Machine-learning estimates, not calculations

4H-carborundum, (Sc_C–As_Si) defect complex by ML-estimated HSE06 hybrid DFT -> binding energy (positive if they attract) (As_Si(+1) + Sc_C(-1) → As_Si–Sc_C(0)) 1.24 eV
ZrO2 [P42/nmc], Cl migration by the interstitial mechanism, tetragonal, charge +3 by ML-predicted r2SCAN meta-GGA -> migration barrier 1.63 eV
hafnium(IV) oxide (HfO₂) [Pca2₁], (W_Hf–Sc_Hf) defect complex by ML-predicted HSE06 hybrid DFT (remark: shallow levels aren't counted) -> transition level below conduction band (+1/0) 2.9 eV
zinc-blende gallium monoarsenide [F4̄3m], (Liᵢ–Hᵢ) defect complex by ML-estimated HSE06 hybrid DFT -> binding energy (positive if they attract) (between neutral defects) 1.69 eV
α-quartz silicon(IV) oxide [P3₂21], (N_O–Fe_Si) defect complex by ML-HSE06 hybrid DFT (remark: shallow levels aren't counted) -> transition level above valence band (+1/0) 1.4 eV
zinc-blende AlAs [F-43m], Li on Al's site next to Li on Al's site by surrogate HSE06 hybrid DFT -> binding energy (positive if they attract) (Fermi level at mid-gap) -0.62 eV
tetragonal strontium titanium trioxide, (Ti_Sr–N_O) defect complex by ML-estimated HSE06 hybrid DFT (remark: shallow levels aren't counted) -> transition level above valence band (+6/+5) 1.21 eV
theta-aluminum(III) oxide, (Mo_Al–Ga_O) defect complex by ML-predicted HSE06 hybrid DFT -> binding energy (positive if they attract) (Ga_O(-1) + Mo_Al(0) → Ga_O–Mo_Al(-1)) 1.35 eV